At the ML-DFT-r2SCAN level, the (102) monoclinic AlCaHN2 surface [No. 14] shows a surface energy of 0.97 J/m2.

According to ML-DFT-r2SCAN, the (111) tetragonal Hf2MgSc9 surface [No. 123] has a surface energy of 1.34 J/m2.